Predictions of a model fitted to DFT for known or invented materials:

## Ca₃Be gate electrode on a-HfSiO₄
ML-DFT-r2SCAN results
remark: a learned potential made the glass
unrelaxed work of separation: 2.81 J/m²

## Ti3Mo on amorphous HfO2
ML-DFT-r2SCAN results
remark: a learned potential made the glass
unrelaxed work of separation: 3.81 J/m²

## crystalline NbTa on amorphous HfO2
ML-DFT-r2SCAN results
remark: a learned potential made the glass
unrelaxed work of separation: 3.16 J/m²

## crystalline Ta₃WC₄ gate electrode on a-ZrO₂
ML-DFT-r2SCAN results
remark: a learned potential made the glass
unrelaxed work of separation: 2.03 J/m²

## crystalline Ti3Ta on amorphous ZrO2 with 2 O/nm² between them
ML-DFT-r2SCAN results
remark: a learned potential made the glass
unrelaxed work of separation: 4.63 J/m²

## crystalline Ag₃VN₄ gate electrode on a-HfO₂, with 7 interfacial O atoms per nm²
ML-DFT-r2SCAN results
remark: a learned potential made the glass
unrelaxed work of separation: 2.89 J/m²

## crystalline Al₃Ta gate electrode on a-HfO₂
ML-DFT-r2SCAN results
remark: a learned potential made the glass
unrelaxed work of separation: 2.14 J/m²

## Re₃Ti gate electrode on a-Al₂O₃, with 2 interfacial O atoms per nm²
ML-DFT-r2SCAN results
remark: a learned potential made the glass
unrelaxed work of separation: 2.68 J/m²

## largely disordered LuMo gate electrode on a-ZrO₂, with 2 interfacial O atoms per nm²
ML-DFT-r2SCAN results
remark: a learned potential made the glass
unrelaxed work of separation: 4.74 J/m²

## Ni₃Nb gate electrode on a-ZrO₂
ML-DFT-r2SCAN results
remark: a learned potential made the glass
unrelaxed work of separation: 2.43 J/m²

## V₃Ir gate electrode on a-Al₂O₃
ML-DFT-r2SCAN results
remark: a learned potential made the glass
unrelaxed work of separation: 2.72 J/m²

## Rh3Sr on amorphous SiO2
ML-DFT-r2SCAN results
remark: a learned potential made the glass
unrelaxed work of separation: 1.56 J/m²